Zn3BN3 (space group I-43m), (110) surface by ML-r²SCAN → *OH adsorption energy ΔE from r2SCAN 0.10 eV